Machine-learning estimates, not calculations

compound; theory; remark; ideal work of separation [J m⁻²]
P42/mnm RuO2(100) on P-6m2 TaN(10-10); surrogate r2SCAN+rVV10; -; 1.7
P-3m1 HfS2(0001) on R3m MoS2(0001); surrogate r2SCAN+rVV10; -; 0.3
Cmc21 K2S3(110) on Pm-3m Na3OCl(110); surrogate r2SCAN+rVV10; -; 0.4
Fm-3m PtSn2(110) on Fm-3m Mg2Si(110); surrogate r2SCAN+rVV10; this method failed a lab check: work of separation; 1.8
P63/m Nb3Se4(11-20) on F-43m BeS(111)A; surrogate r2SCAN+rVV10; this method failed a lab check: work of separation; 0.5
hexagonal Ti(10-10) on a rhombohedral RbTmO2(10-14) substrate; surrogate r2SCAN+rVV10; this method failed a lab check: work of separation; 1.7
cubic RbBr(110) on a cubic Ag2O(110) substrate; surrogate r2SCAN+rVV10; -; 0.9
P-62m NaO(0001) on 6H SiC(0001)A; surrogate r2SCAN+rVV10; -; 2
cubic Bi4Si3O12(100) on a cubic NaI(100) substrate; surrogate r2SCAN+rVV10; -; 0.4
orthorhombic HfSi2(021) on a cubic LiI(110) substrate; surrogate r2SCAN+rVV10; this method failed a lab check: work of separation; 0.3
cubic Al(110) on a hexagonal CaIn2P2(0001) substrate; surrogate r2SCAN+rVV10; this method failed a lab check: work of separation; 1.6
orthorhombic PtSi(100) on a cubic PbSe(111) substrate; surrogate r2SCAN+rVV10; this method failed a lab check: work of separation; 1
cubic BaTe(100) on a cubic BeTe(100) substrate; surrogate r2SCAN+rVV10; -; 0.6
R-3m CsICl2(01-12) on P-3m1 SnS2(0001); surrogate r2SCAN+rVV10; -; 0.1
orthorhombic Sr2Nb2O7(010) on an orthorhombic PrScO3(001) substrate; surrogate r2SCAN+rVV10; -; 1.4
Fe(110)/Y-ended aluminium diboride-structured YB2(0001) interface; surrogate r2SCAN+rVV10; this method has passed no lab check, and failed one on pairs that react; 3.2